Neural-network predictions (not first-principles results).

ML-r2SCAN shifted to the HSE06 gap predicts that TlLi2SiF8 (P-1) has a birefringence at long wavelengths of 0.057.
ML-r2SCAN shifted to the HSE06 gap gives LiSr2NSe (P4/mmm) a birefringence at long wavelengths of 0.133.
ML-r2SCAN+U shifted to the HSE06 gap predicts that Sn4CoFeO8 (Cmmm) has a birefringence at long wavelengths of 0.098.
ML-r2SCAN shifted to the HSE06 gap predicts that K2La4O6(CO3) (I4/mmm) has a birefringence at long wavelengths of 0.034.
ML-r2SCAN shifted to the HSE06 gap predicts that Cs2Ti2AsPO10 (P-1) has a birefringence at long wavelengths of 0.102.
ML-r2SCAN shifted to the HSE06 gap gives Ce2VO2Se2 (C2/m) a birefringence at long wavelengths of 0.165.
ML-r2SCAN shifted to the HSE06 gap predicts that gallium vanadate (I4/mmm) has a birefringence at long wavelengths of 0.118.
ML-r2SCAN shifted to the HSE06 gap gives Ba3PbTi2O9 (P-3m1) a birefringence at long wavelengths of 0.0044.
ML-r2SCAN+rVV10 shifted to the HSE06 gap gives ordered Ba1.5Sr0.75Ca0.75AsN (P-1) a birefringence at long wavelengths of 0.084.
ML-r2SCAN+rVV10 shifted to the HSE06 gap predicts that Ge17Ga14S (P-1) has a birefringence at long wavelengths of 0.138.
ML-r2SCAN shifted to the HSE06 gap gives CsH2ScO3 (Pna21) a birefringence at long wavelengths of 0.028.
ML-r2SCAN shifted to the HSE06 gap gives Ba4Ca6Zn3AuF28 (Pmm2) a birefringence at long wavelengths of 0.028.
ML-r2SCAN+U shifted to the HSE06 gap predicts that ordered Sr2MgW0.2Mo0.8O6 (P-1) has a birefringence at long wavelengths of 0.0061.
ML-r2SCAN+U shifted to the HSE06 gap gives Mn2AlO5 (Pbam) a birefringence at long wavelengths of 0.197.
ML-r2SCAN shifted to the HSE06 gap gives La2V3NO12 (Pccn) a birefringence at long wavelengths of 0.078.
ML-r2SCAN shifted to the HSE06 gap gives Zn5Sn15O16 (P1) a birefringence at long wavelengths of 0.187.
ML-r2SCAN+rVV10 shifted to the HSE06 gap gives Na2ZnGeTe4 (I-42m) a birefringence at long wavelengths of 0.29.
ML-r2SCAN+rVV10 shifted to the HSE06 gap predicts that GaOBr (Pmmn) has a birefringence at long wavelengths of 0.118.
ML-r2SCAN+rVV10 shifted to the HSE06 gap gives C12H10Cl2Te2 (P21) a birefringence at long wavelengths of 0.35.
ML-r2SCAN+U shifted to the HSE06 gap predicts that CuU(PO4)2 (R-3) has a birefringence at long wavelengths of 0.069.
ML-r2SCAN+rVV10 shifted to the HSE06 gap predicts that RbNaIrI6 (P-1) has a birefringence at long wavelengths of 0.32.
ML-r2SCAN shifted to the HSE06 gap predicts that Rb2TlSc3F12 (R-3m) has a birefringence at long wavelengths of 0.035.
ML-r2SCAN+rVV10 shifted to the HSE06 gap predicts that ordered RbCaAs0.5P0.5 (P4mm) has a birefringence at long wavelengths of 0.0165.
ML-r2SCAN+rVV10 shifted to the HSE06 gap gives P3H5Br3O8 (Cmc21) a birefringence at long wavelengths of 0.104.